Machine-learning estimates, not calculations

At the ML-estimated hybrid DFT (HSE06) level, the arsenic-lithium pair (As_{O}–Li_{i}) in monoclinic hafnium oxide in P2_1/c shows a binding energy E_b (> 0 is attractive) for (As_{O}–Li_{i})⁰ formed from As_{O}¹⁻ + Li_{i}¹⁺ of 0.53 eV.
At the ML-estimated DFT (r2SCAN) level, vacancy-mediated ruthenium diffusion on the carbon sublattice in SiC (silicon carbide) in P6_3mc (4H, q=+1) shows a migration barrier of 4.97 eV.
According to ML-predicted DFT (r2SCAN), diffusion of interstitial molybdenum in TiO2 (titanium dioxide) in P4_2/mnm (rutile, q=+2) has a migration barrier of 1.81 eV.
At the estimated hybrid DFT (HSE06) level, the iron-vacancy pair (FeGa–VGa) in GaP (gallium phosphide) shows a binding energy E_b (> 0 is attractive) for neutral defects of 0.32 eV.
At the surrogate hybrid DFT (HSE06) level, the iron-lanthanum pair (FeZr–LaHf) in HfZrO4 (HZO) in Pc (an ordered alloy) (remark: shallow levels aren't counted) shows an E(3-/2-) - E_VBM of 3.41 eV.
According to ML-predicted hybrid DFT (HSE06), the magnesium-tellurium pair (MgAl–TeO) in α-alumina (remark: shallow levels aren't counted) has an E(2+/3+) - E_VBM of 1.24 eV.
At the ML-predicted hybrid DFT (HSE06) level, the gallium-oxygen pair (GaGe–OGe) in Ge (germanium) (remark: shallow levels aren't counted) shows an E_CBM - E(0/1+) of 0.31 eV.
According to ML-predicted hybrid DFT (HSE06), the potassium-potassium pair (K_{i}–K_{i}) in bixbyite indium oxide has a binding energy E_b (> 0 is attractive) for Fermi level in the middle of the gap of -0.24 eV.